# Surrogate-model predictions (not simulated directly)

Crystal	Space group	Functional	Remark	Highest optical phonon frequency at Γ [1/cm]
monoclinic iron antimonate	No. 14	ML-r2SCAN+U	without LO-TO splitting	783
tetragonal magnesium indium sulfide	No. 82	ML-r2SCANh	without LO-TO splitting	357
tetragonal SrPtSi3 (strontium platinum silicide)	No. 107	ML-DFT (r2SCAN)	without LO-TO splitting	352
orthorhombic BaCa23Zr4O32 (barium calcium zirconium oxide)	No. 65	ML-hybrid DFT (HSE06)	without LO-TO splitting	627
Ba6HfMg5O13	P321	ML-DFT (r2SCAN)	without LO-TO splitting	698
monoclinic Ac1 O10 Se3 Sn1 Y1	No. 8	ML-DFT (r2SCAN)	without LO-TO splitting	838
triclinic As1 In2 Ni2 Pb2 Sr4	No. 1	ML-DFT (r2SCAN)	without LO-TO splitting	210
Sr6Ca3MnPd2O12	P21	ML-PBEsol+U	without LO-TO splitting	577
triclinic Ag4TlF7 (silver thallium fluoride)	No. 2	ML-DFT (r2SCAN)	without LO-TO splitting	446
triclinic K2PdTi4O14·2H2O	No. 2	ML-DFT (r2SCAN)	without LO-TO splitting	3775
monoclinic Nb4 O9 S1	No. 13	ML-r2SCAN+U	without LO-TO splitting	918
SiO(SeO3)	Pnma	ML-r2SCAN+D4	without LO-TO splitting	1099
Y3Mg3WN3O6	Pca21	ML-DFT (r2SCAN)	without LO-TO splitting	851
rhombohedral Ac8Te9 (actinium telluride)	No. 166	ML-r2SCAN+rVV10	without LO-TO splitting	130
monoclinic Ir2MnSe4 (iridium manganese selenide)	No. 12	ML-DFT (r2SCAN)	without LO-TO splitting	239
Ba14Hf9S3O29	Ia-3d	ML-DFT (r2SCAN)	without LO-TO splitting	791
Sr2Cl3F13	P-1	ML-PBE0	without LO-TO splitting	676
rhombohedral Al1 Ga1 Li2 O12 Ti4	No. 146	ML-r2SCANh	without LO-TO splitting	798
triclinic Bi2TiO5 (bismuth titanium oxide)	No. 1	ML-DFT (r2SCAN)	without LO-TO splitting	842
rhombohedral F12 Hf3 O1 Rb2	No. 166	ML-DFT (r2SCAN)	without LO-TO splitting	675
monoclinic Lu2SnO5 (lutetium tin oxide)	No. 15	ML-hybrid DFT (HSE06)	without LO-TO splitting	723
rhombohedral intermetallic Sc2MoAl3	No. 166	ML-DFT (r2SCAN)	without LO-TO splitting	393
monoclinic Li2 Mg2 N1 Sb1	No. 11	ML-DFT (r2SCAN)	without LO-TO splitting	588
monoclinic Bi1 Ca1 La1 O6 Sr1	No. 7	ML-r2SCANh	without LO-TO splitting	632